Surrogate-model predictions for possibly hypothetical materials (not calculations)

ML-DFT (r2SCAN) gives PtRaAs in P2$_1$3, No. 198 a modulus of rigidity of 24 GPa.

ML-DFT (r2SCAN) predicts that CuNiLa$_2$C in P2$_1$/m, No. 11 has a modulus of rigidity of 20 GPa.

ML-r²SCAN+rVV10 gives ReCs$_2$Cl$_6$ in R-3m, No. 166 a modulus of rigidity of 9 GPa.

ML-DFT (r2SCAN) predicts that Cu$_3$In$_5$Y$_3$Sb$_7$ in Cmmm, No. 65 has a modulus of rigidity of 27 GPa.

ML-DFT (r2SCAN) predicts that VPd4Au3 in I4/mmm has a modulus of rigidity of 49 GPa.

ML-DFT (r2SCAN) gives Pt$_2$Cu$_3$Ta$_4$Nd$_6$Se$_{24}$ in Cmmm, No. 65 a modulus of rigidity of 24 GPa.

ML-r²SCAN+rVV10 gives ZnSrGe$_3$S$_8$ in P4/mbm, No. 127 a modulus of rigidity of 17 GPa.

ML-r²SCAN+rVV10 predicts that La$_6$Ge$_3$TeSe$_2$ in C2/m, No. 12 has a modulus of rigidity of 36 GPa.

ML-r²SCAN+U predicts that CdCeNa$_2$O$_4$ in P2/m, No. 10 has a modulus of rigidity of 41 GPa.

ML-r²SCAN+rVV10 predicts that Ga$_2$Pt in Fm-3m, No. 225 has a modulus of rigidity of 23 GPa.

ML-r²SCAN+rVV10 predicts that Si$_{31}$C$_{33}$ in P-43m, No. 215 has a modulus of rigidity of 204 GPa.

ML-DFT (r2SCAN) gives CrSn7O16 in C2 a modulus of rigidity of 99 GPa.

ML-DFT (r2SCAN) gives Ni$_6$Ti$_{12}$TaZr$_2$ in Cmmm, No. 65 a modulus of rigidity of 55 GPa.

ML-DFT (r2SCAN) predicts that OsGe$_2$ in C2/m, No. 12 has a modulus of rigidity of 113 GPa.

ML-DFT (r2SCAN) predicts that AgFe4Sn6 in I-42m has a modulus of rigidity of 37 GPa.

ML-DFT (r2SCAN) gives Ag$_2$Cu$_3$ in I4/mmm, No. 139 a modulus of rigidity of 35 GPa.

ML-DFT (r2SCAN) predicts that AuCuTa in P4/nmm, No. 129 has a modulus of rigidity of 50 GPa.

ML-r²SCAN+rVV10 predicts that Ag8Si3Hf4VSe12S4 in Cm has a modulus of rigidity of 19 GPa.

ML-DFT (r2SCAN) gives NpNa$_2$K$_3$O$_6$ in C2/m, No. 12 a modulus of rigidity of 29 GPa.

ML-DFT (r2SCAN) gives Mo$_5$ScZr$_2$S$_3$ in P4/mmm, No. 123 a modulus of rigidity of 72 GPa.

ML-DFT (r2SCAN) gives Ag$_8$Nb$_4$Ta$_4$Te$_5$P$_{15}$ in I4/mmm, No. 139 a modulus of rigidity of 45 GPa.

ML-DFT (r2SCAN) gives Pt$_2$Fe$_5$ in C2/m, No. 12 a modulus of rigidity of 62 GPa.

ML-r²SCAN+rVV10 predicts that ordered K$_4$Hf$_{0.5}$Zr$_{0.5}$S$_4$ in P4$_2$bc, No. 106 has a modulus of rigidity of 10 GPa.

ML-DFT (r2SCAN) gives CoRbCO$_3$ in Pc, No. 7 a modulus of rigidity of 14 GPa.